ML-r²SCAN+rVV10 gives orthorhombic Ca3 Hg1 O4 (Pmmn, #59) a modulus of rigidity of 24.9 GPa. ML-r²SCAN predicts that tetragonal Ag2 Al1 B1 Te4 (I-4, #82) has a modulus of rigidity of 19.6 GPa. ML-r²SCAN gives V12Si3Pd4Rh4Au (R-3m) a modulus of rigidity of 83 GPa. ML-r²SCAN+rVV10 predicts that BaGe3S4 (P-1) has a modulus of rigidity of 20.7 GPa. ML-r²SCAN+rVV10 predicts that monoclinic Br3 Nb1 Te1 (P2/c, #13) has a modulus of rigidity of 7.8 GPa. ML-r²SCAN predicts that Sc10TiSi6Ni19Ir (R3) has a modulus of rigidity of 69 GPa. ML-r²SCAN+rVV10 predicts that hexagonal C3 Sn1 Zr4 (P6_3/mmc, #194) has a modulus of rigidity of 127 GPa. ML-r²SCAN+rVV10 predicts that trigonal Na1 Np3 S6 (P-31m, #162) has a modulus of rigidity of 19.9 GPa.